compound	functional	remark	estimated energy gap excluding band tails [eV]
a-As₂₄Se₉Si₁₄Te₅₃	ML-r2SCAN+D3	a learned potential made the glass	1.20
a-Ge₂₇S₅₃Sb₂₀	ML-r2SCAN+D3	a learned potential made the glass	1.67